# Approximate values from a learned model (not simulated directly)

According to ML-r²SCAN+rVV10, Ba3Sn4Ge3P3N17 (P212121) has an electron DOS effective mass of 0.85 m₀. According to ML-r2SCAN meta-GGA, Sc4Ti4TeO16 (P-1) has an electron DOS effective mass of 6.1 m₀.